Machine-learning estimates, not calculations

* fcc Rh(111) deposited on hexagonal BaAgP(0001): ML-predicted r2SCAN+rVV10 (remark: this method failed a lab check: work of separation) work of separation W_sep 1.09 J/m^2
* Ni(111) deposited on Ni2B(101): ML-predicted r2SCAN+rVV10 (remark: this method has passed no lab check, and failed one on pairs that react) work of separation W_sep 4.22 J/m^2